Estimated by a model fitted to DFT

ML-estimated HSE06 run on SiC (P63mc), interstitial P diffusion, 4H, charge 0 finished: migration enthalpy = 1.56 eV